Re in the W matrix (T = 750 K); ML-DFT-r2SCAN; segregation free energy at grain boundaries (ΔF_seg) -0.54 eV
amorphous Sb29As21In9Se41; ML-DFT-r2SCAN (remark: a learned potential made the glass); total dielectric constant (electronic + ionic) 27.2
CuPtF6 (space group P-1, #2); ML-DFT-HSE06; high-frequency dielectric constant ε_∞ 2.91
tetragonal BaMoO4(112) on top of hexagonal WC(11-20); ML-r2SCAN+rVV10 (remark: this method failed a lab check); work of separation 1.88 J m⁻²
Li2Ge2Ir3Rh (space group P21/m, #11); ML-r2SCAN+rVV10; estimated energy band gap 0.00 eV
CeCrBO5(510) surface (space group C2/c, #15); ML-DFT-r2SCAN; ionization energy 5.48 eV
Zr3TeO8 (space group C2); ML-DFT-r2SCAN (remark: without LO-TO splitting); highest Γ-point phonon frequency 758 cm⁻¹
MgTa2Ir3Sb3 (space group Cc), C on Sb's site; ML-DFT-HSE06 (remark: further charges may be stable); ε(0/-) − E_v 0.55 eV